Estimated by a model fitted to DFT

| Compound | Symmetry | System | Theory | Remark | Result |
|---|---|---|---|---|---|
| Si-I | - | Ge on Si's site next to Mg on Si's site | estimated HSE06 | shallow levels aren't counted | +1/0 level relative to the VBM 0.08 eV |
| monoclinic ZrO2 | P21/c | Cl substituting for O next to Hf substituting for Zr | ML-HSE06 | shallow levels aren't counted | ε(0/-1) above the valence band maximum 5.03 eV |